Surrogate-model predictions

Task: estimate the ML-estimated r²SCAN+rVV10 result for orthorhombic MgB7 (010) on top of cubic MgAl2O4 (110).
Answer: ideal work of separation (W_sep) 2.02 J/m^2

Q: What does ML-estimated r²SCAN+rVV10 give for fcc Au (110) on top of tetragonal TaP (101)?
A: The ideal work of separation (W_sep) is 2.67 J/m^2.

Q: What does ML-estimated r²SCAN+rVV10 give for cubic LaNi2 (110) on top of cubic SrCl2 (110) (remark: this method failed a lab check: work of separation)?
A: The ideal work of separation (W_sep) is 0.87 J/m^2.

Task: estimate the ML-estimated r²SCAN+rVV10 result for cubic PdCu3 (111) on top of CdSb-type ZnAs (001) (remark: this method failed a lab check: work of separation).
Answer: ideal work of separation (W_sep) 1.94 J/m^2

Q: What does ML-estimated r²SCAN+rVV10 give for kagome CoSn (0001) on top of cubic C (110) (remark: this method failed a lab check: work of separation)?
A: The ideal work of separation (W_sep) is 4.45 J/m^2.

Task: estimate the ML-estimated r²SCAN+rVV10 result for tetragonal AgAlSe2 (110) on top of rhombohedral YOF (0001).
Answer: ideal work of separation (W_sep) 0.51 J/m^2

Task: estimate the ML-estimated r²SCAN+rVV10 result for cubic KZnF3 (110) on top of perovskite KMgH3 (110).
Answer: ideal work of separation (W_sep) 1.96 J/m^2

Task: estimate the ML-estimated r²SCAN+rVV10 result for Pm-3n W(111) on Pm-3n Mo3Si(111).
Answer: ideal work of separation (W_sep) 6.39 J/m^2

Task: estimate the ML-estimated r²SCAN+rVV10 result for the Os (0001)–TaN-terminated TaN (10−11) (tungsten carbide type) interface (remark: this method has passed no lab check, and failed one on pairs that react).
Answer: separation work 4.06 J/m^2

Q: What does ML-estimated r²SCAN+rVV10 give for β-Mo2N (100) on top of tetragonal LaCuOSe (100) (remark: this method failed a lab check: work of separation)?
A: The ideal work of separation (W_sep) is 1.46 J/m^2.

Q: What does ML-estimated r²SCAN+rVV10 give for P213 PtAl(111) on P41212 SiO2(001) (remark: this method failed a lab check: work of separation)?
A: The ideal work of separation (W_sep) is 2.05 J/m^2.

Q: What does ML-estimated r²SCAN+rVV10 give for rock-salt HgPo (100) on top of half-Heusler YNiSb (110) (remark: this method failed a lab check: work of separation)?
A: The ideal work of separation (W_sep) is 1.7 J/m^2.

Task: estimate the ML-estimated r²SCAN+rVV10 result for the Fe (110)–FeSi-type CoSi (001) interface (remark: this method has passed no lab check, and failed one on pairs that react).
Answer: separation work 3.75 J/m^2

Q: What does ML-estimated r²SCAN+rVV10 give for cubic SrTiO3 (100) on top of tetragonal BaZrN2 (001)?
A: The ideal work of separation (W_sep) is 1.4 J/m^2.

Task: estimate the ML-estimated r²SCAN+rVV10 result for the Sr (001)–aluminium diboride-type ScB2 (10−11) interface (remark: this method has passed no lab check, and failed one on pairs that react).
Answer: separation work 1.62 J/m^2

Task: estimate the ML-estimated r²SCAN+rVV10 result for the Sc (0001)–Ru-terminated caesium chloride-type RuSi (111) interface (remark: this method has passed no lab check, and failed one on pairs that react).
Answer: separation work 4.28 J/m^2